* cesium gold carbide (CsAuC8) (Pmmm), (110) surface plane: ML-r2SCAN meta-GGA (r2SCAN) adsorption energy for *F -0.8 eV
* TiGeTe in bilayer form: ML-r²SCAN+rVV10 (remark: this method failed a lab check) W_sep 0.46 J/m^2
* In0.625Al0.1875Ga0.1875As–In0.8125Al0.1875As heterointerface (substrate: InP(001)): ML-HSE06 with spin–orbit coupling (remark: this method failed a lab check) barrier height for holes going from In0.625Al0.1875Ga0.1875As to In0.8125Al0.1875As -0.1 eV
* half-Heusler NiTiSb: ML-r²SCAN+rVV10 elastic shear modulus 64 GPa